Predictions of a model fitted to DFT for possibly hypothetical materials (not simulated directly).

C27H18Br2 in C2; ML-r²SCAN and r²SCAN+rVV10; refractive index n 1.8